Estimates for ideal, clean interfaces

| formula | functional | remark | result |
|---|---|---|---|
| HfSe2 (0001) on top of Rb2S3 (110) | ML-r2SCAN+rVV10 | - | work of separation (WoS) 0.28 J m-2 |
| ZrH2 (101) on top of LaB6 (111) | ML-r2SCAN+rVV10 | - | work of separation (WoS) 1.83 J m-2 |
| hexagonal YSi2 (10-11) on top of NbP (103) | ML-r2SCAN+rVV10 | - | work of separation (WoS) 1.82 J m-2 |
| Pm-3m HoTl(100) on Fm-3m Cu(100) | ML-r2SCAN+rVV10 | - | work of separation (WoS) 2.88 J m-2 |
| hexagonal Co (10-11) on top of BaF2 (110) | ML-r2SCAN+rVV10 | this method failed a lab check: work of separation | work of separation (WoS) 0.64 J m-2 |
| Co(0001) on Sc-ended ScB2(11−21) (aluminium diboride structure) | ML-r2SCAN+rVV10 | this method has passed no lab check, and failed one on pairs that react | interfacial cleavage energy 2.76 J m-2 |
| PaIr3 (110) on top of KSmS2 (10-14) | ML-r2SCAN+rVV10 | this method failed a lab check: work of separation | work of separation (WoS) 1.83 J m-2 |
| Sr3P2O8 (01-12) on top of SrZnO2 (001) | ML-r2SCAN+rVV10 | - | work of separation (WoS) 0.82 J m-2 |
| Ta2Ni (110) on top of IrGe (001) | ML-r2SCAN+rVV10 | - | work of separation (WoS) 4.82 J m-2 |
| Ta4AlC3 (0001) on top of Rb2Se (110) | ML-r2SCAN+rVV10 | this method failed a lab check: work of separation | work of separation (WoS) 1.06 J m-2 |
| CrB (111) on top of Ca2SnO4 (101) | ML-r2SCAN+rVV10 | this method failed a lab check: work of separation | work of separation (WoS) 1.49 J m-2 |
| Hf5Si3 (10-10) on top of ilmenite-type CaSnO3 (10-14) | ML-r2SCAN+rVV10 | this method failed a lab check: work of separation | work of separation (WoS) 3.25 J m-2 |
| ZrB2 (11-20) on top of MgSc2S4 (100) | ML-r2SCAN+rVV10 | this method failed a lab check: work of separation | work of separation (WoS) 1.73 J m-2 |
| NbAs (001) on top of TmAu (111) | ML-r2SCAN+rVV10 | - | work of separation (WoS) 3.01 J m-2 |
| I4/mmm SrGa4(101) on P4/mbm Ta3B2(100) | ML-r2SCAN+rVV10 | - | work of separation (WoS) 3.48 J m-2 |
| Fddd TiSi2(010) on P-3m1 SnS2(0001) | ML-r2SCAN+rVV10 | this method failed a lab check: work of separation | work of separation (WoS) 1.67 J m-2 |